compound  space group  method  bulk modulus K [GPa]
Sr3MgIr8  R3m  ML-r2SCAN  171
Ba2CuRuO6  I4/mmm  ML-r2SCAN  125